Surrogate-model predictions for possibly hypothetical materials (not simulated directly)

Compound	Space group	Method	Resistivity–mean free path product (ρλ) [×10⁻¹⁶ Ω m²]
Fe3RhAu	P63/mmc	ML-r2SCAN	12.4
Cu2RuGa	Cmcm	ML-r2SCAN	13.9
Pm$_2$RhSi$_3$	P6/mmm	ML-r2SCAN	23.8
Sc$_4$GeInB$_2$	R-3m	ML-r2SCAN	18.9
Hf$_2$MgRe$_7$B$_2$Ir$_6$	P-1	ML-r2SCAN	22.7
Sr$_2$Ga$_4$Ge$_3$Bi	P-4m2	ML-r2SCAN	17.6
Cd$_3$Ni$_3$P$_2$O$_8$	Amm2	ML-r2SCAN	57.8
Sc2MgGa9	P4/mmm	ML-r2SCAN	10.4
Sr$_2$Pt$_3$Au$_4$	Fmmm	ML-r2SCAN	22.5
Au7Ga3	C2/m	ML-r2SCAN	13.4
TmHfInRu9W2	P-42m, #111	ML-r2SCAN	13.7
Nb2Ag	I4/mmm	ML-r2SCAN	10.3
ScZrNi2	P4/mmm	ML-r2SCAN	7.8
Sc$_8$Fe$_2$Ge	P-4m2	ML-r2SCAN	62.7
Te$_2$Ag	Cmcm	ML-r2SCAN	14.5
BaGa2Ge2	P-3m1	ML-r2SCAN	58.2
EuCu$_7$Ni$_{21}$Pd$_{28}$	C2/m	ML-r2SCAN	13.3
BaLa$_4$Sc$_4$Co$_2$Te	Pmma	ML-r2SCAN	32.8
ScPd$_3$Zn$_2$	Cmmm	ML-r2SCAN	16.1
Co5PdS8	F-43m	ML-r2SCAN	33.9
Sc3CuAg	Cmcm	ML-r2SCAN	17.4
Ba$_{24}$LaY$_3$InPt$_3$	I-4	ML-r2SCAN	76
Sc$_{15}$Al$_{12}$Fe$_2$Ir	P3m1	ML-r2SCAN	39.4
SrNi3Ag2	P6/mmm	ML-r2SCAN	15.1
Sc$_2$PTe	R-3m	ML-r2SCAN	18.2
Al$_5$GaIr	I-42m	ML-r2SCAN	16.6
CuNiGeS$_4$	Imma	ML-r2SCAN	45.9
Fe$_4$NiPt$_5$	P4/mmm	ML-r2SCAN	8.0
Ti$_2$V$_4$Li$_3$C$_3$	Imma	ML-r2SCAN	20.8
HfFe$_2$Si$_2$	Pbcm	ML-r2SCAN	34.4
IrTaW$_4$	Cmmm	ML-r2SCAN	11.3
MgMo$_8$N$_4$	I4/m	ML-r2SCAN	16.3